Estimates, from a fitted model

For each compound: ML-estimated formation enthalpy [eV atom⁻¹]; ML-estimated average volume per atom [Å³]; ML-estimated heat conductivity [W/(m K)]
ScPt$_2$, -1.01 16.64 13.3
Er2S3O9, -2.38 14.75 2.38
SrH$_4$Br$_2$O$_2$, -1.55 15.21 1.21
Mg(AsF$_6$)F, -2.80 12.73 3.78
Cs$_3$Sc$_2$P$_3$, -0.94 32.8 1.95
AgB, 0.19 12.20 48.2
triclinic Zn$_{1.69}$Cu$_{1.216}$Fe$_{0.064}$As$_2$O$_8$ [P-1], -1.48 12.21 3.48
Hf$_6$ScZn$_3$Ga$_2$, -0.41 18.91 14.5
Si$_{0.86}$Sn$_{0.14}$, 0.01 21.6 21.3
NbN$_{0.636}$O$_{0.424}$, -1.57 11.45 28.6
MgSb, -0.37 27.2 2.90
Ta3Si [P42/n], -0.43 16.70 4.32
BiN, 0.37 17.87 9.3
PbSe0.1I1.9, -0.57 39.9 0.427
Ni$_{0.7}$Re$_{0.3}$, -0.03 12.00 34.1
Cu2RuO4, -0.92 10.59 4.63
Gd$_2$AsN$_2$, -1.40 18.08 4.58
Se$_3$Al$_4$, -0.70 22.5 2.00
PrClS, -2.56 23.9 1.56
MgNb$_2$, 0.05 18.88 17.8
LuSCl, -2.43 25.5 3.94
AsH$_3$, 0.13 14.81 5.4
P0.0364Cr0.8736Se2, -0.57 20.4 3.43
YbYSeIBr3, -2.01 33.1 0.87